Estimated by a model fitted to DFT

Pd(111) (Fm-3m)/Zr3AlN(001) (Cmcm) | surrogate r2SCAN+rVV10 | work of separation 4.65 J/m²
Ga(010) on SnO2-ended BaSnO3(001) (cubic perovskite structure) | surrogate r2SCAN+rVV10 (remark: this method failed a lab check: a work of adhesion's change between two substrates) | work of separation 1.63 J/m²
GdAlO3(001) (Pnma)/ScTaO4(110) (P2/c) | surrogate r2SCAN+rVV10 | work of separation 2.41 J/m²
Na(110) on IrO2(101) (rutile structure) | surrogate r2SCAN+rVV10 (remark: this method has passed no lab check, and failed one on pairs that react) | work of separation 2.24 J/m²